Estimates, from a fitted model

For each compound: ML-estimated phonon thermal conductivity [W/(m K)]; ML-estimated volume per atom [Å³]
In2Ba3P4 | 1.4, 29.7
InRb3As2 | 0.64, 37.3
Na0.675La0.129Ga0.516Ge0.345S2 | 1.1, 23.7
YSi0.8Ge0.2Te3 [P-31m] | 1.1, 31.8
Sn0.0086V0.8514CoSb | 4.3, 16.46
Rb4Sb6Se11 | 0.66, 32.1
Ga2CdSe3S | 4.1, 24.7
Sn3NaK3S8 | 0.9, 27.3
Ta0.405P0.405MnSb | 2.7, 18.80
CdEu2Sb2 | 0.55, 31.0
Cu0.01Ta0.06Sb1.94S3 | 0.9, 24.4
In2Sn5As6 | 2.7, 24.7
Ag3GeP7 | 1.7, 19.36
CrNiO2 | 32, 10.23
BiSrSeO | 1.2, 24.4
Te0.01CdSe0.99 | 5.7, 28.1
AlGaTe3 | 1.9, 31.3
SRuSb2 | 4.7, 21.3
Bi2TeRu | 1.4, 26.2
InNaSrTe3 | 0.73, 33.6
Ag2AlGaSe4 | 0.64, 24.2
RuSn2Te | 2.4, 23.2
Ca3.66Tb0.34Bi3 [I-43d] | 0.9, 31.7
SiBiSe3 | 1.3, 26.8
La0.89Ru0.6Fe3.4Sb12.02 | 1.4, 22.7
Cu0.0025Ag0.0075Y2Se3 | 2.2, 27.4
Rh4InYb | 5.5, 16.67
CoLiNaBaP2 | 2.2, 21.1
CsPrMn6Si3S14 | 1.4, 22.2
LuRuSb | 4.6, 20.4
Be2EuSb2 | 6.6, 22.7
BeSiP2 | 90, 16.54